Neural-network predictions for materials that may not exist (not first-principles results):

Task: estimate the ML-r²SCAN with HSE06's shift result for glassy Ge₀.₁₇Si₀.₁₇Sb₀.₁₃Te₀.₅₃ (remark: a learned potential made the glass; this method failed a lab check).
Answer: predicted Tauc gap 0.75 eV

Task: estimate the ML-r²SCAN with HSE06's shift result for glassy Si₀.₇₇Al₀.₁₃Zr₀.₀₆Zn₀.₀₄O₁.₈₉ (remark: a learned potential made the glass; this method failed a lab check).
Answer: predicted Tauc gap 6.02 eV

Q: What does ML-r²SCAN with HSE06's shift give for glassy Hf₀.₅₂Ti₀.₂₉Sr₀.₁₉O₁.₈₁ (remark: a learned potential made the glass; this method failed a lab check)?
A: The predicted Tauc gap is 4.47 eV.

Q: What does ML-r²SCAN with HSE06's shift give for amorphous As43In13Sb44 (remark: a learned potential made the glass; this method failed a lab check)?
A: The predicted Tauc gap is 0.29 eV.

Task: estimate the ML-r²SCAN with HSE06's shift result for glassy hafnium boron lanthanum oxynitride (B/(Hf+B+La) = 0.28, La/(Hf+B+La) = 0.06, N/(N+O) = 0.23) (remark: a learned potential made the glass; this method failed a lab check).
Answer: predicted Tauc gap 4.13 eV

Task: estimate the ML-r²SCAN with HSE06's shift result for glassy Ge₀.₂₂Sb₀.₂₂Te₀.₂₅Se₀.₃₁ (remark: a learned potential made the glass; this method failed a lab check).
Answer: predicted Tauc gap 0.80 eV

Q: What does ML-r²SCAN with HSE06's shift give for amorphous Sb5Se64Ge31 (remark: a learned potential made the glass; this method failed a lab check)?
A: The predicted Tauc gap is 1.55 eV.

Q: What does ML-r²SCAN with HSE06's shift give for glassy Sn₀.₇₅Ga₀.₂₁In₀.₀₄O₁.₈₈ (remark: a learned potential made the glass; this method failed a lab check)?
A: The predicted Tauc gap is 2.29 eV.

Task: estimate the ML-r²SCAN with HSE06's shift result for glassy Sn₀.₀₉Te₀.₂₃S₀.₆₈ (remark: a learned potential made the glass; this method failed a lab check).
Answer: predicted Tauc gap 1.06 eV

Task: estimate the ML-r²SCAN with HSE06's shift result for amorphous Na13Te39In48 (remark: a learned potential made the glass; this method failed a lab check).
Answer: predicted Tauc gap 0.77 eV

Task: estimate the ML-r²SCAN with HSE06's shift result for glassy Sc₀.₃₅Ta₀.₃₅Si₀.₃O₂ (remark: a learned potential made the glass; this method failed a lab check).
Answer: predicted Tauc gap 5.15 eV

Task: estimate the ML-r²SCAN with HSE06's shift result for glassy Hf₀.₇₄Mg₀.₂₂Si₀.₀₄O₁.₇₈ (remark: a learned potential made the glass; this method failed a lab check).
Answer: predicted Tauc gap 5.60 eV

Task: estimate the ML-r²SCAN with HSE06's shift result for amorphous La36Hf31Al27Zr6 oxide (remark: a learned potential made the glass; this method failed a lab check).
Answer: predicted Tauc gap 5.57 eV

Q: What does ML-r²SCAN with HSE06's shift give for glassy Sn₀.₆₅In₀.₂₁W₀.₁₄O₂.₀₃₅ (remark: a learned potential made the glass; this method failed a lab check)?
A: The predicted Tauc gap is 3.01 eV.

Q: What does ML-r²SCAN with HSE06's shift give for glassy Al₀.₈₆Y₀.₁B₀.₀₄O₁.₅ (remark: a learned potential made the glass; this method failed a lab check)?
A: The predicted Tauc gap is 5.84 eV.

Task: estimate the ML-r²SCAN with HSE06's shift result for glassy Si₀.₃₁Te₀.₃₆Se₀.₃₃ (remark: a learned potential made the glass; this method failed a lab check).
Answer: predicted Tauc gap 1.53 eV

Task: estimate the ML-r²SCAN with HSE06's shift result for glassy Si₀.₅₅K₀.₃₈Na₀.₀₇O₁.₃₂₅ (remark: a learned potential made the glass; this method failed a lab check).
Answer: predicted Tauc gap 5.57 eV

Task: estimate the ML-r²SCAN with HSE06's shift result for glassy Hf₀.₇₆Ti₀.₁₃Sr₀.₁₁O₁.₈₉ (remark: a learned potential made the glass; this method failed a lab check).
Answer: predicted Tauc gap 4.46 eV

Q: What does ML-r²SCAN with HSE06's shift give for amorphous Sn58Al21Ga12Si9 oxide (remark: a learned potential made the glass; this method failed a lab check)?
A: The predicted Tauc gap is 2.86 eV.

Task: estimate the ML-r²SCAN with HSE06's shift result for glassy Zr₀.₈Nb₀.₂O₂.₁ (remark: a learned potential made the glass; this method failed a lab check).
Answer: predicted Tauc gap 4.45 eV

Q: What does ML-r²SCAN with HSE06's shift give for glassy Zr₀.₄₈Sc₀.₃₇Ta₀.₁₅O₁.₈₉ (remark: a learned potential made the glass; this method failed a lab check)?
A: The predicted Tauc gap is 5.00 eV.

Q: What does ML-r²SCAN with HSE06's shift give for amorphous Sn57As26Al17 oxide (remark: a learned potential made the glass; this method failed a lab check)?
A: The predicted Tauc gap is 2.82 eV.

Task: estimate the ML-r²SCAN with HSE06's shift result for glassy Ge₀.₆₁Te₀.₃₉ (remark: a learned potential made the glass; this method failed a lab check).
Answer: predicted Tauc gap 0.33 eV

Task: estimate the ML-r²SCAN with HSE06's shift result for glassy Ta₀.₇₄Si₀.₁₉Ba₀.₀₇O₂.₃ (remark: a learned potential made the glass; this method failed a lab check).
Answer: predicted Tauc gap 4.80 eV

Task: estimate the ML-r²SCAN with HSE06's shift result for glassy Sb₀.₃₈Se₀.₂₂S₀.₄ (remark: a learned potential made the glass; this method failed a lab check).
Answer: predicted Tauc gap 1.62 eV

Task: estimate the ML-r²SCAN with HSE06's shift result for amorphous Si29S36Te19Se16 (remark: a learned potential made the glass; this method failed a lab check).
Answer: predicted Tauc gap 1.70 eV

Q: What does ML-r²SCAN with HSE06's shift give for glassy La₀.₅₃Hf₀.₁₈Zr₀.₁₅Ti₀.₁₄O₁.₇₃₅ (remark: a learned potential made the glass; this method failed a lab check)?
A: The predicted Tauc gap is 4.72 eV.

Q: What does ML-r²SCAN with HSE06's shift give for glassy Si₀.₇₄B₀.₁₈Zr₀.₀₈O₁.₉₁ (remark: a learned potential made the glass; this method failed a lab check)?
A: The predicted Tauc gap is 6.36 eV.

Q: What does ML-r²SCAN with HSE06's shift give for glassy aluminum strontium hafnium magnesium oxynitride (Sr/(Al+Sr+Hf+Mg) = 0.2, Hf/(Al+Sr+Hf+Mg) = 0.18, Mg/(Al+Sr+Hf+Mg) = 0.16, N/(N+O) = 0.35) (remark: a learned potential made the glass; this method failed a lab check)?
A: The predicted Tauc gap is 3.94 eV.

Task: estimate the ML-r²SCAN with HSE06's shift result for glassy Al₀.₃₂B₀.₃Ca₀.₂₂Si₀.₁₆O₁.₄₇ (remark: a learned potential made the glass; this method failed a lab check).
Answer: predicted Tauc gap 6.57 eV

Q: What does ML-r²SCAN with HSE06's shift give for glassy lanthanum zirconium oxynitride (Zr/(La+Zr) = 0.38, N/(N+O) = 0.05) (remark: a learned potential made the glass; this method failed a lab check)?
A: The predicted Tauc gap is 4.17 eV.

Q: What does ML-r²SCAN with HSE06's shift give for glassy Ge₀.₁₄Sb₀.₃Te₀.₃₅Se₀.₂₁ (remark: a learned potential made the glass; this method failed a lab check)?
A: The predicted Tauc gap is 0.74 eV.